Within ML-r2SCAN, amorphous In20As31Se49 (remark: a learned potential made the glass) is found to have a low-frequency dielectric constant of 17. Within ML-r2SCAN+rVV10 with HSE06 band edges, a HfSiS contact to 1L SnS2 (remark: this method failed a lab check) is found to have an n-SBH of 0.2 eV. Within ML-r2SCAN+rVV10, Au (111) on HfSi (111) (remark: this method failed a lab check) is found to have a W_sep of 2.7 J/m^2. Rb2Eu3Cr2P6N8O13 [P-1] was studied in ML-HSE06, where its predicted energy gap equals 1.1 eV. Within ML-HSE06, C on O's site in BaTi6O13 [P-1] (remark: further charges may be stable) is found to have a (+/0) charge transition level above the VBM of 3.2 eV. Within ML-HSE06, the (110) surface of Zr24GeO47 [P1] (from the bulk band edges) is found to have an ionization energy of 4.4 eV. Within ML-r2SCAN+U, trigonal NbCrScO6 [No. 163] is found to have a m_e* of 2.4 m₀. Within ML-r2SCAN, a (1 1 0)-oriented surface of orthorhombic Li2SiSe3 [No. 36] is found to have an ionization energy of 6.0 eV. Within ML-r2SCAN+rVV10, Cd(0001) on YF3(010) (β-YF3 structure) (remark: this method failed a lab check) is found to have a W_sep of 0.3 J/m^2. A (1 1 1)-oriented surface of tetragonal Cd2BeMg6Ba3Se12 [No. 99] was studied in ML-r2SCAN, where its ionization energy equals 5.2 eV. Within ML-r2SCAN, a (1 1 0)-oriented surface of tetragonal magnesium silicon arsenide (MgSiAs2) [No. 122] is found to have an ionization energy of 5.5 eV. trigonal ScMgNH2 [No. 156] was studied in ML-r2SCAN, where its bulk modulus B equals 105 GPa. A (0 1 0)-oriented surface of monoclinic PdGeSb [No. 14] was studied in ML-r2SCAN, where its γ_surf equals 0.9 J/m^2. Within ML-r2SCAN, a (0 1 1)-oriented surface of triclinic Al4Y4O11 [No. 1] is found to have a γ_surf of 1.6 J/m^2. ZnS/GaAs on AlP0.875Sb0.125(001) was studied in ML-HSE06 + SOC (remark: this method failed a lab check), where its valence band step from GaAs to ZnS equals -1.5 eV. Within ML-r2SCAN with HSE06 band edges, AlGaN2 (10-10) covered by Cr3Si (remark: this method failed a lab check) is found to have an n-SBH of 1.7 eV. Within ML-r2SCAN+rVV10, tetragonal Hg2Ca3Se5 [No. 119] is found to have a formation energy of -1.3 eV/atom. NiAl (111) on top of trigonal SiO2 (10-10) was studied in ML-r2SCAN+rVV10 with HSE06 band edges (remark: this method failed a lab check), where its n-SBH equals 3.4 eV. amorphous 83.4HfO2–7Al2O3–9.6ZrO2 (mol%) was studied in ML-r2SCAN (remark: a learned potential made the glass), where its low-frequency dielectric constant equals 18. Within an ML model of a dielectric-dependent hybrid + SOC, Ba0.5Pb0.5TiO3/PbHfO3 on SrZrO3(001) (remark: this method failed a lab check) is found to have a conduction band step from Ba0.5Pb0.5TiO3 to PbHfO3 of 0.9 eV. Within ML-r2SCAN, cubic Ni16Mg6As7 [No. 225] is found to have a bulk modulus B of 146 GPa. Within ML-r2SCAN, orthorhombic Al2IrCa [No. 63] is found to have a bare plasma frequency ω_pl of 4.5 eV. hexagonal Mn3PuGe2 [No. 194] was studied in ML-r2SCAN, where its modulus of rigidity (G) equals 47 GPa. Within ML-r2SCAN, monoclinic YSbSe3 [No. 11] (remark: without LO-TO splitting) is found to have a highest Γ-point phonon frequency of 217 cm^-1. Within ML-r2SCAN, the dilute limit of Ru doping in tetragonal germanium (Ge) [No. 141] is found to have a heat of solution with respect to the pure elemental solute of 0.4 eV. Within ML-r2SCAN with HSE06's shift, amorphous In11Te79S10 (remark: a learned potential made the glass; this method failed a lab check) is found to have a predicted E_Tauc of 0.6 eV. Within ML-HSE06, a (1 0 0)-oriented surface of monoclinic Cu2AsO4I [No. 11] (from the bulk band edges) is found to have an ionization energy of 6.9 eV. A neutral oxygen-site vacancy in tetragonal Ag6SiO8Se [No. 141] (O-rich) was studied in ML-r2SCAN, where its E_f equals 1.5 eV. Within ML-r2SCAN+rVV10, Rh (111) on WSi2 (101) (remark: this method failed a lab check) is found to have a W_sep of 4.8 J/m^2. Within ML-r2SCAN, Mg3Pt on amorphous HfO2 (remark: a learned potential made the glass) is found to have an unrelaxed work of separation of 2.0 J/m^2. a film of a-Hf0.9Al0.1O1.95 on AlGaAs2 was studied in ML-r2SCAN with hybrid band edges (remark: a learned potential made the glass; this method failed a lab check), where its conduction band offset (barrier for electrons) equals 1.4 eV. KYbSiSeO6 [P21] was studied in ML-HSE06, where its predicted energy gap equals 4.0 eV.